Estimated by a model fitted to DFT

- I4/mmm MoSi2(110) grown on Pm-3m TiRu(100): estimated r2SCAN+rVV10 work of separation 4.6 J/m²
- Fd-3m LaNi2(100) on I4/mcm Co2B(211): estimated r2SCAN+rVV10 work of separation 3.57 J/m²
- Al3Sc(111)/wurtzite-type BeO(11−20) stack: estimated r2SCAN+rVV10 (remark: this method failed a lab check: a work of adhesion's change between two substrates) work of separation 0.59 J/m²
- Fm-3m TaN(100) grown on I4/mcm TlInTe2(211): estimated r2SCAN+rVV10 (remark: this method failed a lab check: work of separation) work of separation 1 J/m²